Machine-learning estimates, not calculations

Formula & Symmetry & System & Method & Remark & Result \\
\hline
monoclinic HfO2 & P21/c & Sc on Hf's site next to Ta on Hf's site & ML-HSE06 hybrid DFT & shallow levels aren't counted & (0/-1) level relative to the valence band maximum 4.79 eV \\
3C-SiC & - & Ta–vacancy pair moving on the C sublattice, q=-1 & ML-r2SCAN meta-GGA & - & migration barrier 5.22 eV \\